This document contains no calculations or measurements, only machine-learned estimates of what each named method would give. Some random noise has been added.

For a single Mn atom replacing W directly beside the Zr_W substitutional defect in monolayer WS₂, ML-predicted hybrid DFT (HSE06) gives the binding energy (energy released when two neutral defects form a neutral pair) as 1.5 eV.
Result for a complex of a palladium atom occupying a gallium lattice site and vanadium at an interstitial site in monoclinic Ga2O3, ML-predicted hybrid DFT (HSE06) level, Eb (neutral defects, positive means attraction): 3.2 eV.
The entry for Se on P's site next to interstitial Cl in zinc-blende GaP (F-43m) records the ML-predicted hybrid DFT (HSE06) Eb (neutral defects, energy cost of separating the pair) as about 1.3 eV.
For a Ni_i-Ca_In pair in bixbyite indium(III) oxide, the ML-predicted hybrid DFT (HSE06) E_b (energy cost of separating the pair) for neutral defects is 3.1 eV.
In this work, the binding energy (positive if bound) for neutral defects for the complex formed by a Bi dopant on a Si site and Mo in an interstitial position ($\mathrm{Bi_{Si}}$–$\mathrm{Mo_{i}}$) in 3C-silicon carbide at the ML-predicted hybrid DFT (HSE06) level is about 0.6 eV.
